interface between Zr$_{6}$FeAl$_{2}$ and Si (001), with segregated Y
functional: ML-r2SCAN with HSE06 band edges
remark: this method failed a lab check
electron barrier: 0.2 eV

interface between YCu$_{5}$ and Cd$_{2}$SeTe (110)
functional: ML-r2SCAN with HSE06 band edges
remark: this method failed a lab check
electron barrier: -0.3 eV